orthorhombic Sn2Hf4Sr3O15 (space group Pmm2, orthorhombic) by ML-DFT (r2SCAN) -> r2SCAN-calculated ε_inf 3.90